Estimated by a model fitted to DFT

## α-Al2O3 (R-3c), La on Al's site next to interstitial Cl
ML-estimated HSE06 hybrid DFT results
remark: shallow levels aren't counted
transition level below conduction band (0/-1): 3.58 eV